Estimated by a model fitted to DFT

## wurtzite AlN, B_Al-Sn_Al pair
ML-estimated HSE06 results
reaction energy gain for B_Al(0) + Sn_Al(-1) → B_Al–Sn_Al(-1): 0.72 eV

## baddeleyite-type HfO2, substitutional Ba on the Hf site as a nearest neighbour of an empty Hf lattice site
surrogate HSE06 results
binding energy (positive if they attract) (Ba_Hf(-2) + v_Hf(0) → Ba_Hf–v_Hf(-2)): 2.23 eV

## cubic BAs, Re on the B sublattice immediately neighbouring substitutional S on the As site
surrogate HSE06 results
binding energy associated with Re_B(+1) + S_As(+1) → Re_B–S_As(+2): -0.01 eV

## diamond cubic Si, complex of Ag substituting for Si and interstitial Cu
surrogate HSE06 results
binding energy (positive if they attract) (Ag_Si(0) + Cu_i(+1) → Ag_Si–Cu_i(+1)): 0.61 eV

## zinc-blende ZnS [F-43m], complex of a vacant Zn site and a single B atom replacing Zn at nearest-neighbour separation
ML-estimated HSE06 results
charge-conserving binding energy for B_Zn(+1) + v_Zn(0) → B_Zn–v_Zn(+1): 0.52 eV

## wurtzite ZnO [P63mc], Mo at a Zn site beside Mo at a Zn site
estimated HSE06 results
binding energy (positive if they attract) (Mo_Zn(+2) + Mo_Zn(+3) → Mo_Zn–Mo_Zn(+5)): -2.22 eV

## HfSiO4 [I41/amd], P on Si's site next to interstitial vanadium (V, which isn't a vacancy)
ML-estimated hybrid DFT (HSE06) results
remark: shallow levels aren't counted
(0/+) donor level below the conduction band: 2.36 eV

## bixbyite In2O3, complex of a C interstitial and interstitial Mn
ML-estimated HSE06 results
pair binding energy at total charge +6: -2.11 eV

## hexagonal GaN, Ag_Ga-C_Ga complex
ML-estimated HSE06 results
charge-conserving binding energy for Ag_Ga(+1) + C_Ga(+1) → Ag_Ga–C_Ga(+2): 1.16 eV

## SiGe, ordered as zinc blende (the real alloy is random), interstitial La in the +1 charge state
ML-estimated r2SCAN results
activation energy for migration: 1.68 eV

## hexagonal La2O3, Be_La-N_O pair
ML-estimated HSE06 results
association energy for Be_La(-1) + N_O(0) → Be_La–N_O(-1): 0.28 eV

## anatase TiO2, complex of a Cl_O substitution and Mg in place of one Ti atom
ML-HSE06 results
remark: shallow levels aren't counted
CBM-referenced depth of ε(+3/+1): 2.57 eV

## zircon (ZrSiO4), In_Si-Te_O complex
surrogate HSE06 results
remark: shallow levels aren't counted
+5/+3 ionization level above the VBM: 0.39 eV

## germanium (Ge), substitutional vanadium dopant neighboring an interstitial carbon atom
estimated HSE06 hybrid DFT results
pairing energy (energy cost of separating the pair) for (vanadium_Ge–Cᵢ)⁻¹ formed from vanadium_Ge⁻¹ + Cᵢ⁰: 1.12 eV

## GaSb, interstitially diffusing Mo in the +2 charge state, zinc-blende
estimated r2SCAN results
migration barrier: 0.95 eV

## bixbyite Sc2O3, +2 state of Hf interstitial
ML-estimated HSE06 results
diffusion barrier: 2.34 eV